Compound & Theory & Free energy of segregation to grain boundaries [eV] \\
\hline
Ag host with Se solute at T = 400 K & ML-r2SCAN meta-GGA & -0.36 \\